Estimates for ideal, clean interfaces

YIr2 (110)/LiB3O5 (100) stack / surrogate r²SCAN+rVV10 (remark: this method failed a lab check: work of separation) / interfacial work of separation 1.58 J m-2
P63/mcm Hf5Ge3(0001) on P-3m1 SrZn2P2(0001) / surrogate r²SCAN+rVV10 (remark: this method failed a lab check: work of separation) / interfacial work of separation 2.19 J m-2
ZrS (001)/Li2CN2 (100) stack / surrogate r²SCAN+rVV10 (remark: this method failed a lab check: work of separation) / interfacial work of separation 0.6 J m-2
TaNi2 (112)/AgGaTe2 (110) stack / surrogate r²SCAN+rVV10 (remark: this method failed a lab check: work of separation) / interfacial work of separation 2.16 J m-2
V2B3 (010)/Ag (111) stack / surrogate r²SCAN+rVV10 / interfacial work of separation 2.85 J m-2
ScB2 (0001)/Cu2O (111) stack / surrogate r²SCAN+rVV10 (remark: this method failed a lab check: work of separation) / interfacial work of separation 4.9 J m-2
IrO2 (100)/SrMnO3 (110) stack / surrogate r²SCAN+rVV10 (remark: this method failed a lab check: work of separation) / interfacial work of separation 2.93 J m-2
HfSiS (001)/ScAl3 (100) stack / surrogate r²SCAN+rVV10 / interfacial work of separation 1.14 J m-2